We used a machine-learned model to estimate what the named method would give for every value below; these are not calculations or measurements. Some random noise has been added.

The dopant segregation energy for Zn substituting for Si at an interface site in the LaSi2 (ThSi2 type)/SiGe(001) stack (remark: an idealized interface), according to estimated r2SCAN, is -1.18 eV.
Next is the Ca(001)/Hf-ended aluminium diboride-type HfB2(0001) interface after the addition of C impurities at 4.3e14 cm⁻² (remark: this method has passed no lab check, and failed one on pairs that react), where estimated r2SCAN+rVV10 puts the work of separation (relaxed separated slabs minus the joined interface, per unit area, with the impurity on its preferred side) at 2.5 J/m².
This section concerns Cr at an interstitial site paired with the H-on-P substitution at nearest-neighbour distance in zinc-blende InP, whose pair binding energy (energy of the isolated neutral defects minus that of the neutral pair) in estimated HSE06 is 2.1 eV.
The estimated HSE06 value of the pair stabilization energy (energy saved by combining two neutral defects into a neutral complex) for a single Bi atom replacing Ge in the first coordination shell of an interstitial Sc atom in quartz-type GeO2 is 3.8 eV.
The estimated HSE06 number for the binding energy (neutral pair relative to its separate neutral parts, positive if bound) of a complex of one Zn atom in an interstitial position and substitutional Sn on the Si site at nearest-neighbour separation in SiGe, ordered as zinc blende (the real alloy is random) is about 0.4 eV.
If you need the neutral-pair binding energy (positive when the pair is more stable than its separate neutral parts) for Pd at an interstitial site immediately neighbouring Nb at an interstitial site in Si, estimated HSE06 gives 0.91 eV.
The estimated r2SCAN+rVV10 result for the relaxed separation work of CoAl(110) bonded to rutile-type TiO2(101) with 6.0 H atoms per square nanometre in between (remark: this method failed a lab check: a work of adhesion's change between two substrates) is 1.07 J/m2.
Method: estimated r2SCAN; property: energy of segregation (dopant at the optimal interface site minus dopant in the semiconductor); structure: interstitial Ru located at the SiGe(001)/GdSi (FeB type) boundary (remark: an idealized interface); value: -4.01 eV.
Entry for an interstitial Ru atom adjacent to a single Pt atom replacing Ga in GaP: estimated HSE06 complex binding energy (sum of the two neutral formation energies minus that of the neutral pair) = 1.0 eV.
Entry for one C atom in place of a host Si atom paired with Ni on the Si sublattice at nearest-neighbour distance in SiGe (F-43m): estimated HSE06 neutral-state binding energy = about 0.5 eV.
Question: For a defect pair in Ge (Fd-3m) with the Al_Ge substitutional defect next to Zr on the Ge sublattice (remark: all defects neutral), what is the defect-defect binding energy in estimated HSE06? Answer: 0.0 eV.
The predicted segregation energy for the S interstitial at the Si(001) face beneath a layer of K (remark: an idealized interface), using estimated r2SCAN, is about -5.1 eV.
For reference, the estimated r2SCAN interface segregation energy (lowest-energy interface site minus semiconductor bulk site) for the Mo3Si/Ge(111) heterointerface hosting an extra O atom between lattice sites (remark: an idealized interface) is about -0.7 eV.
The estimated HSE06 value of the neutral-state binding energy for the Cr interstitial next to the Na-on-Si substitution in SiGe, ordered as zinc blende (the real alloy is random) is about 2.26 eV.
Next is a single Br atom replacing As paired with Ru at a site normally held by Ga at nearest-neighbour distance in InGaAs2 (P-4m2), where estimated HSE06 puts the pair binding strength (energy by which the neutral pair lies below its separate neutral constituents) at about 0.1 eV.
Within estimated r2SCAN+rVV10, the work of separation after relaxation for the Rh(001)/bixbyite-type Sc2O3(110) stack with S at 0.56 monolayer coverage between the layers (remark: this method failed a lab check: a work of adhesion's change between two substrates) comes to 0.8 J/m².
Our estimated r2SCAN estimate of the segregation energy per dopant atom for an interface between Zr3In (relaxed from COD 1539279) and Si(001) containing an interstitial vanadium atom (remark: an idealized interface) is about -2.04 eV.
